{"compound": "cubic boron", "space_group": "Im-3m, cubic", "system": "dilute As dopant", "method": "ML-DFT-r2SCAN", "heat of solution with respect to the pure elemental solute [eV]": 2.96}
{"compound": "Fe(110) on CaO(110) (rock salt structure)", "method": "ML-r2SCAN+rVV10", "remark": "this method failed a lab check", "work of separation W_sep [J m-2]": 1.92}